compound	space group	system	method	remark	transition level below conduction band (+1/0) [eV]
rhombohedral YMg4TeAu3S6	R3m, no. 160	F at the S position	ML-DD-RSH-CAM	further charges may be stable	1.00
monoclinic Sr4Cu2O7	P21/c, no. 14	Li at the Sr position	ML-hybrid DFT (HSE06)	further charges may be stable	1.72
triclinic C13H6CrO5	P-1, no. 2	F at the O position	ML-r2SCAN with HSE06 band edges	further charges may be stable	1.86
orthorhombic BaMgTe2	Pnma, no. 62	Dy at the Ba position	ML-r2SCAN+rVV10 with HSE06 band edges	further charges may be stable; 4f levels left out	0.05
monoclinic ordered MgTe0.5Se0.5	Cm, no. 8	I at the Se position	ML-hybrid DFT (HSE06)	further charges may be stable	0.04
cubic TiPtGe	F-43m, no. 216	Ni at the Ge position	ML-r2SCAN with HSE06 band edges	further charges may be stable	1.44
LaNiS2	P21/c	interstitial Ni	ML-DD-RSH-CAM	further charges may be stable	0.67
cubic ceria	Fm-3m, no. 225	H in an interstitial position	ML-hybrid DFT (HSE06)	further charges may be stable	0.59